Learned estimates of DFT results for possibly hypothetical materials.

ZrNbAs3 in Pnma
functional: ML-HSE06
predicted Eg: 0.0 eV

MgHgZn2S4 in I-42m, N substitutional on S (N_S), at the defect's most favorable μ limit
functional: ML-r2SCAN with HSE06 band edges
remark: further charges may be stable
defect formation enthalpy with the Fermi energy at midgap: 3.4 eV

Y2TlPb5 in Pbam
functional: ML-r2SCAN+rVV10
predicted Eg: 0.0 eV

ZnO-B2O3 glass (molar ratio 85.7:14.3)
functional: ML-r2SCAN with HSE06's shift
remark: a learned potential made the glass; this method failed a lab check
predicted Tauc gap: 3.0 eV